{"compound": "Ni2In-type SrH2", "method": "ML-DFT (r2SCAN)", "me* along c [m_e]": 0.46}
{"compound": "ordered Sr0.5Ca0.5SiO3", "space_group": "Pmc2_1, orthorhombic", "method": "ML-DFT (r2SCAN)", "me* along c [m_e]": 0.50}
{"compound": "NaMgSb", "space_group": "P4/nmm", "method": "ML-r2SCAN+rVV10", "me* along c [m_e]": 0.86}
{"compound": "Rb2TlScF6", "space_group": "R-3, rhombohedral", "method": "ML-DFT (r2SCAN)", "me* along c [m_e]": 1.02}
{"compound": "Li2NiSiO4", "space_group": "Pmn2_1, orthorhombic", "method": "ML-DFT (r2SCAN)", "me* along c [m_e]": 12.4}
{"compound": "AgRhTiO4", "space_group": "Imma, orthorhombic", "method": "ML-DFT (r2SCAN)", "me* along c [m_e]": 1.29}
{"compound": "Cs4Rb2Fe9Se12", "space_group": "P3m1, trigonal", "method": "ML-DFT (r2SCAN)", "me* along c [m_e]": 9.8}
{"compound": "NaBaPO4", "space_group": "Pnma, orthorhombic", "method": "ML-DFT (r2SCAN)", "me* along c [m_e]": 0.49}
{"compound": "β-Cd(OH)2", "method": "ML-r2SCAN+rVV10", "me* along c [m_e]": 0.37}
{"compound": "CsNa2As", "space_group": "Pmmn, orthorhombic", "method": "ML-r2SCAN+rVV10", "me* along c [m_e]": 0.152}
{"compound": "Ba3LaInP4", "space_group": "R3m, rhombohedral", "method": "ML-DFT (r2SCAN)", "me* along c [m_e]": 0.54}
{"compound": "Cu3TaTe2S2", "space_group": "Cmm2, orthorhombic", "method": "ML-r2SCAN+rVV10", "me* along c [m_e]": 0.99}
{"compound": "Sr2MgAsN", "space_group": "P6_3/mmc, hexagonal", "method": "ML-DFT (r2SCAN)", "me* along c [m_e]": 0.270}
{"compound": "TlAgSrF6", "space_group": "P4_2nm, tetragonal", "method": "ML-DFT (r2SCAN)", "me* along c [m_e]": 0.73}
{"compound": "RbTlPb2I6", "space_group": "R3", "method": "ML-r2SCAN+rVV10", "me* along c [m_e]": 1.20}
{"compound": "K2Sc9Sn2H21Os3", "space_group": "C2", "method": "ML-DFT (r2SCAN)", "me* along c [m_e]": 1.85}
{"compound": "LuScCo4Bi2O12", "space_group": "Pnna, orthorhombic", "method": "ML-DFT (r2SCAN)", "me* along c [m_e]": 0.94}
{"compound": "SrCaAg2Br2Cl4", "space_group": "P-1", "method": "ML-r2SCAN+rVV10", "me* along c [m_e]": 0.41}
{"compound": "Au2SnS3", "space_group": "Cmc2_1, orthorhombic", "method": "ML-r2SCAN+rVV10", "me* along c [m_e]": 0.40}
{"compound": "Fr2MnBr2H4", "space_group": "I4/mmm, tetragonal", "method": "ML-r2SCAN+U+rVV10", "me* along c [m_e]": 0.84}
{"compound": "Cs4PaCd2Br9O2", "space_group": "Pmmn, orthorhombic", "method": "ML-r2SCAN+rVV10", "me* along c [m_e]": 35}
{"compound": "RbTi4VZn3Bi6O23", "space_group": "C2/m", "method": "ML-DFT (r2SCAN)", "me* along c [m_e]": 3.1}
{"compound": "Ra2RhSbO6", "space_group": "I4/mmm, tetragonal", "method": "ML-r2SCAN+U", "me* along c [m_e]": 1.74}
{"compound": "LiCo2SbS4", "space_group": "I-42m, tetragonal", "method": "ML-DFT (r2SCAN)", "me* along c [m_e]": 1.80}
{"compound": "C9H9N3O6RbS2V", "space_group": "P-1, triclinic", "method": "ML-r2SCAN+rVV10", "me* along c [m_e]": 9.1}
{"compound": "NaZnRhF6", "space_group": "Imma, orthorhombic", "method": "ML-DFT (r2SCAN)", "me* along c [m_e]": 8.1}
{"compound": "Nd2AlMo2WO11", "space_group": "P-1, triclinic", "method": "ML-r2SCAN+U", "me* along c [m_e]": 4.2}
{"compound": "Cu2MnSnO4", "space_group": "C2/m, monoclinic", "method": "ML-r2SCAN+U", "me* along c [m_e]": 0.43}
{"compound": "Cs3Y3O6", "space_group": "Pnma, orthorhombic", "method": "ML-r2SCAN+rVV10", "me* along c [m_e]": 0.70}
{"compound": "BaCaSrP2", "space_group": "Cmc2_1, orthorhombic", "method": "ML-r2SCAN+rVV10", "me* along c [m_e]": 0.63}
{"compound": "K2NaSbF4", "space_group": "P2/m", "method": "ML-r2SCAN+rVV10", "me* along c [m_e]": 0.99}
{"compound": "CaGa2O4", "space_group": "Pnma, orthorhombic", "method": "ML-r2SCAN+U", "me* along c [m_e]": 0.36}